Estimated by a model fitted to DFT

VRh₃(100) (Pm3̄m) on top of WB(112) (I4₁/amd) by ML-estimated r2SCAN+rVV10 → work of separation 5 J/m²
LaSe(100) (Fm3̄m) on top of V₃Ge(100) (Pm3̄n) by ML-estimated r2SCAN+rVV10 → work of separation 1.8 J/m²